Surrogate-model predictions (not calculations).

formula; space group; case; method; remark; result
In0.0625Ga0.9375P0.125Sb0.875/In0.0625Al0.1875Ga0.75Sb heterojunction, strained to InP (001); -; -; ML-HSE06 with spin–orbit coupling; this method failed a lab check; conduction band offset (In0.0625Al0.1875Ga0.75Sb relative to In0.0625Ga0.9375P0.125Sb0.875) 0.09 eV
PtGeSe; Pca21; Cl on Se's site; ML-HSE06; further charges may be stable; E(1+/0) - E_VBM 0.80 eV
a-SiO2/a-HfO2 (oxide layer: 75% Be + 25% Pr); -; -; ML-r²SCAN; "a learned potential made the glass; this method failed a lab check; the HfO2 is largely crystalline"; shift in threshold voltage -0.154 V
arsenic trisulfide; P-1; H_i; ML-HSE06; further charges may be stable; E(0/1-) - E_VBM 1.59 eV
bilayer FeSCl; -; -; ML-r²SCAN+rVV10; this method failed a lab check; reversible work of separation per unit interface area 0.243 J/m^2
CrSnGeO6; P42nm; (100) surface, from the bulk band edges; ML-r²SCAN+U; -; valence band maximum below the vacuum level 7.65 eV
Ca2Pd9Zn3; C222; neutral Zn vacancy, Zn-rich; ML-r²SCAN; -; energy of formation 2.22 eV
Hf2BiSe; P63/mmc; -; ML-r²SCAN; -; bulk modulus 105 GPa
Ag(001) on LiYF4(101) (scheelite structure); -; -; ML-r²SCAN+rVV10 with HSE06 band edges; -; φBn 3.92 eV
Ta3Ti3CdN8; Immm; -; ML-r²SCAN; -; bulk modulus 258 GPa
SrZn2P2(0001) covered by NiSi2(111); -; -; ML-r²SCAN+rVV10 with HSE06 band edges; this method failed a lab check; φBn 0.75 eV
Cu2ZrSe3(001) surface; P21/m; -; ML-r²SCAN+rVV10; -; valence band maximum below the vacuum level 5.34 eV
Y3Li3TiS8; R-3m; -; ML-r²SCAN; -; electron effective mass m* 1.47 m_e
YMn2Ge2; I4/mmm; -; ML-r²SCAN; -; electrical resistivity at 300 K 79 μΩ·cm
Zr2TaN3; P63/mmc; -; ML-GW (G0W0@HSE06); -; predicted electronic band gap 0.10 eV
CdZnTe2(100) [zincblende (110)] covered by Sb(0001); -; -; ML-r²SCAN+rVV10 with HSE06 band edges; this method failed a lab check; φBn 0.75 eV
CaB2N6; Fmm2; -; ML-r²SCAN; -; static relative permittivity 7.6
SrScF5; C2/c; -; ML-r²SCAN; -; shear modulus 31.4 GPa
gallium vanadate; C2/m; -; ML-r²SCAN; -; enthalpy of formation -2.31 eV/atom
La2Dy2AlCo3O12; Pmn21; -; ML-r²SCAN; -; bulk modulus 206 GPa
melt-quenched amorphous Si0.81Al0.15Mg0.04O1.885; -; -; an ML model of a learned potential; -; density (d) 2.25 g/cm3
CaMg9Pd3; C2/m; -; ML-r²SCAN; -; predicted electronic band gap 0.00 eV
TiNiRhAl; P4/nmm; -; ML-r²SCAN; -; bulk modulus 194 GPa
LaAgTe2; P3m1; -; ML-DD-r²SCANH with spin-orbit coupling; -; predicted electronic band gap 1.96 eV